At the ML-r2SCAN with HSE06 band edges level, Pt3Te4/Si(100) (remark: this method failed a lab check) shows an EF − Ev at the interface of 0.48 eV.
At the ML-r2SCAN with HSE06 band edges level, Zr2Ga/diamond(110) (remark: this method failed a lab check) shows an EF − Ev at the interface of 1.04 eV.